Machine-learning estimates, not calculations

Within surrogate r2SCAN+rVV10, a pyrite-type PdAs2(100)/tetragonal CuAu(001) junction is found to have an ideal work of separation of 2.5 J/m². Within surrogate r2SCAN+rVV10, a cubic Ti2C(110)/orthorhombic NbB(010) junction is found to have an ideal work of separation of 4.6 J/m². a cubic Mo3Ga(111)/wurtzite CuI(10-10) junction was studied in surrogate r2SCAN+rVV10 (remark: this method failed a lab check: work of separation), where its ideal work of separation equals 2.08 J/m². a cubic Rb2O(111)/trigonal SiO2(10-11) junction was studied in surrogate r2SCAN+rVV10, where its ideal work of separation equals 1.03 J/m². a marcasite-type CuSe2(010)/hexagonal GaS(0001) junction was studied in surrogate r2SCAN+rVV10 (remark: this method failed a lab check: work of separation), where its ideal work of separation equals 0.22 J/m². Within surrogate r2SCAN+rVV10, a tetragonal FePt(100)/rhombohedral RbLuS2(10-14) junction (remark: this method failed a lab check: work of separation) is found to have an ideal work of separation of 1.24 J/m². a trigonal TiSe2(0001)/spinel ZnCr2O4(111) junction was studied in surrogate r2SCAN+rVV10 (remark: this method failed a lab check: work of separation), where its ideal work of separation equals 0.38 J/m². Within surrogate r2SCAN+rVV10, a cubic LuMg(110)/CsCl-type YbPd(111) junction is found to have an ideal work of separation of 2.81 J/m². a hexagonal TaB2(10-12)/cubic Yb(111) junction was studied in surrogate r2SCAN+rVV10, where its ideal work of separation equals 3.01 J/m². an orthorhombic ScGe(001)/half-Heusler TmNiSb(110) junction was studied in surrogate r2SCAN+rVV10 (remark: this method failed a lab check: work of separation), where its ideal work of separation equals 2.04 J/m². Within surrogate r2SCAN+rVV10, a loellingite FeAs2(101)/cubic PbS(100) junction is found to have an ideal work of separation of 1.01 J/m². a tetragonal NbPd3(101)/D03 LaMg3(111) junction was studied in surrogate r2SCAN+rVV10, where its ideal work of separation equals 3.52 J/m². Pm-3m LaPd3(110) on Immm RbO(001) was studied in surrogate r2SCAN+rVV10 (remark: this method failed a lab check: work of separation), where its ideal work of separation equals 0.57 J/m². Within surrogate r2SCAN+rVV10, P4/nmm NdOBr(001) on F-43m TiPtGe(100) is found to have an ideal work of separation of 0.69 J/m². Fm-3m LiBr(100) on P63mc BeO(0001)A was studied in surrogate r2SCAN+rVV10, where its ideal work of separation equals 0.7 J/m². Within surrogate r2SCAN+rVV10, a fcc Co(110)/fcc Au(100) junction is found to have an ideal work of separation of 3.27 J/m².